# A fitted model's guesses for materials that may not exist

Crystal & Symmetry & System & Functional & Remark & Result \\
\hline
crystalline MoAlC$_2$ gate on amorphous Al$_2$O$_3$ & - & - & ML-DFT-r2SCAN & a learned potential made the glass & unrelaxed work of separation 2.0 J/m^2 \\
Rh$_2$AuS$_4$ & Fd-3m, no. 227 & (100) facet & ML-RPBE & - & RPBE ΔE$_{ads}$(*H) -0.3 eV \\
Lu$_{13}$Gd$_3$O$_{24}$ & C2, no. 5 & - & ML-DFT-r2SCAN & - & m$_h$ 5 m₀ \\
C2ZrCrO6 & I4mm & P on C's site & an ML model of the study of a defect (r2SCAN, against HSE06's band edges) & further charges may be stable & defect formation energy at mid-gap under the most favorable growth conditions 2.3 eV \\